Predictions of a model fitted to DFT (not first-principles results)

Calculations on the (100) surface of Sb6C5O (C2/m) with ML-DFT (r2SCAN) yield an electron work function of 4.28 eV.
With ML-DFT (PBEsol), we obtain for a (10-13)-oriented surface of TiPtCu (P63/mmc) an electron work function of 4.30 eV.